Surrogate-model predictions (not simulated directly).

ML-r²SCAN and r²SCAN+rVV10 predicts that Ag<sub>5</sub>AsSe<sub>4</sub> [P1] has a static dielectric constant of 16.4. ML-r²SCAN+rVV10 predicts that BeS (0 0 1) [P4/nmm] has a surface energy of 0.25 J/m2. ML-DFT (r2SCAN) gives As<sub>6</sub>Ga<sub>4</sub>GeSe<sub>3</sub>Si<sub>2</sub> (1 0 1) [P2] (from the bulk band edges) an ionization energy of 5.38 eV. ML-DFT (r2SCAN) predicts that Co<sub>3</sub>Ir<sub>3</sub>W<sub>2</sub> [Pm] has a shear modulus of 155 GPa. ML-DFT (r2SCAN) predicts that BaP2 [C2/c] has an electronic permittivity of 9.3. ML-DFT (r2SCAN) gives a pair of W_Ti and Ti_W antisite defects in C<sub>3</sub>Ti<sub>2</sub>W<sub>2</sub> [C2/m] (charge: 0) an energy to exchange two nearby atoms of 0.57 eV. ML-DFT (r2SCAN) gives AlNZr<sub>2</sub> (1 0 0) [Cmmm] a surface energy of 1.67 J/m2. ML-r²SCAN+rVV10 predicts that amorphous Si58Mo36Y6 oxide (remark: a learned potential made the glass) has a Young's modulus of 50.5 GPa. ML-DFT (r2SCAN) predicts that amorphous In43Se35Te22 (remark: a learned potential made the glass) has a static dielectric constant of 19.3. ML-r²SCAN+rVV10 with HSE06 band edges gives lithium incorporated on the strontium sublattice (Li<sub>Sr</sub>) in S<sub>4</sub>SnSr<sub>2</sub> [Ama2] (in the growth limit that most favours this defect) (remark: further charges may be stable) a formation energy with Fermi level in mid gap of 0.39 eV. ML-hybrid DFT (HSE06) gives CoF<sub>6</sub>Rb<sub>2</sub>Zn [Fm-3m] an electronic permittivity of 2.35. ML-r²SCAN+rVV10 predicts that Hf<sub>3</sub>Se<sub>10</sub>Zr<sub>2</sub> [P6<sub>3</sub>/mmc] has a shear modulus of 21.1 GPa. ML-r²SCAN+D4 predicts that I<sub>4</sub>Mg<sub>2</sub>SeSn (2 2 1) [Cmcm] has an ionization energy of 5.72 eV. ML-r²SCAN on a learned potential's paths predicts that Ta migration by the vacancy mechanism in AgTaS3 [Pnma] (charge: 1, path: the easiest) has a migration barrier of 1.45 eV. an ML model of a learned potential predicts that amorphous As47Sb16Si8Ge29 has a density of 4.93 g/cm³. ML-r²SCAN+rVV10 predicts that Cl<sub>6</sub>H<sub>12</sub>N<sub>4</sub>PtSr [Cmce] has a mean electron effective mass of 1.36 m_e. ML-r²SCAN+rVV10 predicts that amorphous In39Si32Ga29 oxide (remark: a learned potential made the glass) has a density of 4.88 g/cm³. ML-r²SCAN+rVV10 predicts that Mg(0001) on Y2O3(110) (bixbyite structure) (remark: this method failed a lab check) has a work of separation of 0.89 J/m². ML-r²SCAN+rVV10 predicts that a-La<sub>16</sub>Ta<sub>15</sub>As<sub>5</sub>Se<sub>64</sub> (remark: a learned potential made the glass) has a Young's modulus of 37.3 GPa. ML-DFT (r2SCAN) gives Be<sub>4</sub>Rb<sub>2</sub>Se<sub>3</sub>Sr<sub>8</sub>Te<sub>10</sub> [Pnnm] a bulk modulus of 31.7 GPa. ML-DFT (r2SCAN) predicts that CaEu<sub>7</sub>Si<sub>4</sub> [P4/nmm] has an estimated band gap of 0.00 eV. ML-DFT (r2SCAN) gives a-(P<sub>2</sub>O<sub>5</sub>)<sub>0.379</sub>(ZrO<sub>2</sub>)<sub>0.621</sub> (remark: a learned potential made the glass) a static dielectric constant of 9.8. ML-r²SCAN with HSE06 band edges predicts that a Ti<sub>2</sub>Ga/SiGe (001) stack (remark: this method failed a lab check) has an electron barrier of 0.51 eV. ML-DFT (r2SCAN) gives a pair of Mg_Sr and Sr_Mg antisite defects in GaMg<sub>2</sub>SiSr [I4mm] (charge: 0) an energy to exchange two nearby atoms of 2.06 eV. ML-DFT (r2SCAN) predicts that Ba<sub>5</sub>Pd<sub>2</sub> (3 1 2) [C2/c] has a work function of 2.32 eV. ML-r²SCAN+rVV10 predicts that the Ir (111)/MgF<sub>2</sub> (110) interface (remark: this method failed a lab check) has a work of separation of 0.57 J/m². ML-r²SCAN with HSE06 band edges predicts that a ZrSi/diamond (001) stack (remark: this method failed a lab check) has an electron barrier of 3.98 eV. ML-DFT (r2SCAN) predicts that the (114) surface of Mg4InAl7Sn4N16 [I-4] has a surface energy of 2.17 J/m2. ML-r²SCAN+rVV10 predicts that Ca4Te3S [P3m1] (remark: without LO-TO splitting) has a highest zone-center phonon frequency of 272 cm-1. ML-DFT (r2SCAN) predicts that InGeAsO6 [P321] has a static dielectric constant of 11.9. ML-hybrid DFT (HSE06) predicts that Sr7CaZnBi5Sb [Pc] has an estimated band gap of 0.91 eV. ML-r²SCAN+rVV10 with HSE06 band edges predicts that Cmcm Hf3AlN(001) on Fm-3m CaF2(111) (remark: this method failed a lab check) has an electron barrier of 2.18 eV.